crystal & symmetry & method & theoretical maximum power conversion efficiency of a 0.5 μm thick solar cell from direct absorption [%] \\
\hline
Na3AlIn4S8 & P-1 & ML-r2SCAN+rVV10 shifted to the HSE06 gap & 10.8 \\
K$_{5}$Cl$_{9}$ & R$\bar{3}$c & ML-r2SCAN+rVV10 shifted to the HSE06 gap & 0.7 \\
Zn2CaUS6 & P21/c & ML-r2SCAN+rVV10 shifted to the HSE06 gap & 16.5 \\
Ge$_{8}$Se$_{7}$Te & P$\bar{1}$ & ML-r2SCAN+rVV10 shifted to the HSE06 gap & 23.5 \\
Bi$_{4}$Pt$_{3}$O$_{12}$ & P3m1 & ML-r2SCAN shifted to the HSE06 gap & 11.2 \\
La$_{2}$PoSe$_{2}$ & Immm & ML-r2SCAN+rVV10 shifted to the HSE06 gap & 11.3 \\
Na3InP2 & C2/c & ML-r2SCAN+rVV10 shifted to the HSE06 gap & 26.7 \\
BaGaIrH$_{6}$ & P312 & ML-r2SCAN shifted to the HSE06 gap & 4.3 \\